# Neural-network predictions (not calculations)

## Cu6AsF12 (R-3)
ML-r2SCAN results
C12: 47 GPa